Estimated by a model fitted to DFT

Formula; Symmetry; Case; Theory; Remark; Result
zinc-blende ZnSe; -; interstitial Nb atom [0]; surrogate r2SCAN; -; energy barrier for diffusion (excluding formation) 1.22 eV
HfO2; Pca21; nearest-neighbor pair of a V_Hf vacancy and a lutetium atom occupying a hafnium site; surrogate HSE06; -; stabilization energy of the pair in Lu_Hf(0) + v_Hf(0) → Lu_Hf–v_Hf(0) 0.83 eV
beta-Ga2O3; C2/m; B-on-Ga substitution as a nearest neighbour of an interstitial O atom; estimated HSE06; -; defect-pair binding energy for B_Ga(0) + O_i(0) → B_Ga–O_i(0) 0.78 eV
m-ZrO2; -; nearest-neighbor pair of Sc at a Zr site and S on the O site; ML-HSE06; -; complex binding energy for total charge +5 1.81 eV
C; Fd-3m; complex of substitutional bismuth on the carbon sublattice and a vacant carbon site; ML-estimated HSE06; shallow levels aren't counted; thermodynamic -2/-3 level above the valence band 5.28 eV
fcc Pt; -; vacancy-assisted Lu on Pt sites (with V_Pt); ML-estimated r2SCAN; -; migration barrier 1.77 eV
tetragonal SrTiO3; I4/mcm; nearest-neighbor pair of a V_Ti vacancy and calcium at a titanium site; surrogate HSE06; -; binding energy with the Fermi level at the conduction band's bottom -0.36 eV
hexagonal BN; -; first-neighbour pair formed by Sb substituting for B and the S_N substitutional defect; ML-predicted HSE06; shallow levels aren't counted; E(0/-1) − E_VBM 3.85 eV
YF3; Pnma; +6 state of W atom at an interstitial site, orthorhombic; surrogate r2SCAN; -; hopping barrier for long-range diffusion 2.47 eV
wurtzite GaN; -; Ca on Ga's site next to Ge on Ga's site; ML-predicted HSE06; -; pair binding energy at total charge 0 0.56 eV
zinc-blende InP; F-43m; Ga_P-Ge_In pair; estimated HSE06; -; complex binding energy, Ga_P(-2) + Ge_In(+1) → Ga_P–Ge_In(-1) 1.08 eV
4H-SiC; P6₃mc, no. 186; vanadium-on-Si substitution complexed with a Ti-on-Si substitution; ML-predicted HSE06; shallow levels aren't counted; acceptor ionization energy (1−/0) 1.99 eV
WSe2; -; 0 state of the interstitial Ti atom, bulk 2H; estimated r2SCAN; -; long-range migration barrier 1.49 eV
wurtzite AlN; -; Fe_Al-Mn_Al complex; surrogate HSE06; shallow levels aren't counted; ε(+1/0) above the valence band maximum 1.31 eV
α-Al2O3; -; Li on the Al sublattice and a single As atom replacing Al on neighbouring sites; ML-HSE06; -; binding energy (positive if they attract) (As_Al(+2) + Li_Al(-2) → As_Al–Li_Al(0)) 2.06 eV
wurtzite ZnO; -; missing Zn atom paired with a K_i interstitial; ML-HSE06; shallow levels aren't counted; transition level for +1/0 relative to the VBM 0.17 eV